Machine-learning estimates, not calculations

- AlN(10-10) (P6_3mc) on top of RbBr(100) (Fm-3m): ML-predicted r²SCAN+rVV10 ideal work of separation (W_sep) 0.75 J/m^2
- Ni(111) on LaInO3(010) (orthorhombic perovskite structure): ML-predicted r²SCAN+rVV10 (remark: this method failed a lab check: a work of adhesion's change between two substrates) separation work 2.2 J/m^2